# Neural-network predictions for real and hypothetical materials

orthorhombic BaCsH3 (No. 62)
functional: ML-r2SCAN
r2SCAN gap without SOC: 2.93 eV

KInO2 (R-3m)
functional: ML-r2SCAN
r2SCAN gap without SOC: 2.91 eV

CaSe2Br5F5 (Pnc2)
functional: ML-r2SCAN
r2SCAN gap without SOC: 2.50 eV

tetragonal C12H15BrO3S (No. 104)
functional: ML-r2SCAN
r2SCAN gap without SOC: 3.84 eV

monoclinic SnLa2I8 (No. 12)
functional: ML-r2SCAN
r2SCAN gap without SOC: 2.03 eV

monoclinic PtNaF5 (No. 15)
functional: ML-r2SCAN
r2SCAN gap without SOC: 1.30 eV

tetragonal TaNa2CsSe4 (No. 121)
functional: ML-r2SCAN
r2SCAN gap without SOC: 2.44 eV

monoclinic Ag2FeAlCO6 (No. 14)
functional: ML-r2SCAN
r2SCAN gap without SOC: 1.33 eV

orthorhombic NbLaCs6O7 (No. 63)
functional: ML-r2SCAN
r2SCAN gap without SOC: 2.97 eV

tetragonal YH19C12Br6 (No. 135)
functional: ML-r2SCAN
r2SCAN gap without SOC: 3.72 eV

monoclinic UAg2Sr2S6 (No. 12)
functional: ML-r2SCAN
r2SCAN gap without SOC: 0.52 eV

TlBiPt2S6 (P21)
functional: ML-r2SCAN
r2SCAN gap without SOC: 0.92 eV

rhombohedral ordered Zn0.5Mg0.5Se (No. 160)
functional: ML-r2SCAN
r2SCAN gap without SOC: 2.28 eV

monoclinic K3NaS2O8 (No. 15)
functional: ML-r2SCAN
r2SCAN gap without SOC: 6.29 eV

orthorhombic Ta2Rb3KF14 (No. 62)
functional: ML-r2SCAN
r2SCAN gap without SOC: 6.44 eV

monoclinic Cu4SiAt4 (No. 12)
functional: ML-r2SCAN
r2SCAN gap without SOC: 0.77 eV